Machine-learning estimates, not calculations

| Crystal | Theory | Remark | Work of separation [J/m²] |
|---|---|---|---|
| Al(100)/XeF$_2$(101) stack | surrogate r2SCAN+rVV10 | this method failed a lab check: work of separation | 3.36 |
| I41md NbP(001) on P42/mnm RuO2(100) | surrogate r2SCAN+rVV10 | - | 4.06 |